Output of a DFT surrogate for materials that may not exist (not calculations)

Within ML-r²SCAN with HSE06 band edges, the YGa/ZnO(10-10) metal-semiconductor junction (remark: this method failed a lab check) is found to have an n-type SBH of -0.34 eV. Within ML-r²SCAN+rVV10, a Rh(111) contact to 1L WSe2 is found to have an unrelaxed interfacial cleavage energy of 1.26 J/m². Within ML-HSE, the (100) surface of NaGaTe2 (I4/mcm) (from the bulk band edges) is found to have an E_vac − E_VBM of 5.88 eV. N13H5F5S2 (P21) was studied in ML-r²SCAN+rVV10, where its effective mass (holes) equals 14.8 m0. Within ML-r²SCAN+rVV10, monolayer antimonene on Ag(111) is found to have an unrelaxed interfacial cleavage energy of 0.90 J/m². a-Sb0.89Si0.11 was studied in ML-r²SCAN with HSE06's shift (remark: a learned potential made the glass; this method failed a lab check), where its estimated optical band gap Eg from the Tauc plot equals 0.40 eV. Within ML-r²SCAN+U, orthorhombic vanadium molybdenum oxide V2MoO8 (Pmn2_1, orthorhombic) is found to have an estimated VBM–CBM gap of 1.51 eV. Within ML-r²SCAN, tetragonal strontium silver antimonide SrAg6Sb2 (P4/mmm, tetragonal) is found to have a G of 16.7 GPa. Within ML-r²SCAN with HSE06 band edges, F-site Te in hexagonal yttrium fluoride YF3 (P6_3/m, hexagonal) (remark: further charges may be stable) is found to have a charge-state transition level (1+/0) referenced to the VBM of 4.33 eV. cubic scandium antimonide ScSb (F-43m, cubic) was studied in ML-HSEsol, where its static relative permittivity equals 10.2. Within ML-r²SCAN+U, orthorhombic chromium uranium plutonium oxide Cr2UPuO8 (Cmmm, orthorhombic) is found to have a heat of formation of -2.90 eV/atom. Within ML-r²SCAN+rVV10, monoclinic C3H5CsN4O3Mo (P2_1/c, monoclinic) is found to have a CBM effective mass of 13.7 m0. a (11-20)-oriented trigonal Ca3La3Sb2AsPd6 surface (P3m1, trigonal) was studied in an ML model of the study of adsorption in HSE06 (starting from r²SCAN's structures), where its oxygen adsorption energy calculated with the HSE06 hybrid functional equals -1.19 eV. Within ML-r²SCAN, triclinic Ni-Cu-Ag compound Ni2Cu3Ag3 (P-1, triclinic) is found to have a Drude plasma frequency of 5.28 eV. Within ML-r²SCAN+U, triclinic copper ruthenium vanadium oxide CuRu2V3O12 (P-1, triclinic) is found to have a compression modulus of 88 GPa. the SrGe/CdSe(10-10) metal-semiconductor junction was studied in ML-r²SCAN, where its interfacial energy equals -1.45 J/m². monoclinic C5H5AgO4 (C2/c, monoclinic) was studied in ML-r²SCAN+rVV10, where its CBM effective mass equals 3.3 m0. β-Al0.5Ga1.5O3/β-Al1.25In0.25Ga0.5O3 on β-In0.5Ga1.5O3(−201) was studied in an ML model of a dielectric-dependent hybrid + SOC (remark: this method failed a lab check), where its Ec(β-Al1.25In0.25Ga0.5O3) - Ec(β-Al0.5Ga1.5O3) equals 0.45 eV. amorphous Ti54Nb34Y12 oxide was studied in ML-r²SCAN (remark: a learned potential made the glass), where its static relative permittivity εr equals 27.6. Within ML-r²SCAN, quasi-harmonic to first order, hexagonal SrEr3Sc3TeO13 (P6_3cm, hexagonal) is found to have a mean linear thermal expansion coefficient at 300 K from r2SCAN of 7.4 10⁻⁶/K. a-Se0.72Zn0.15Si0.13 was studied in ML-r²SCAN (remark: a learned potential made the glass), where its static relative permittivity εr equals 8.4. Within ML-r²SCAN+rVV10, AlV4Te8 (Imm2) is found to have an estimated VBM–CBM gap of 0.00 eV. Within ML-r²SCAN, crystalline Mo3NbN4 deposited on a-HfO2, with 4.5 O/nm² at the interface (remark: a learned potential made the glass) is found to have a work of separation with slabs frozen at the interface geometry of 4.01 J/m². cubic Ga3Ge3C (Fd-3m, cubic) was studied in ML-r²SCAN, where its G equals 42.4 GPa.